Surrogate-model predictions

estimated r2SCAN+rVV10 predicts that P63/mmc InSe(0001) on P63/mmc GaS(0001) has a work of separation W_sep of 0.21 J m-2.

estimated r2SCAN+rVV10 gives PrPt2(100) grown on Ga2AsP(001) [zincblende (100)] (remark: this method failed a lab check: work of separation) a work of separation W_sep of 2.79 J m-2.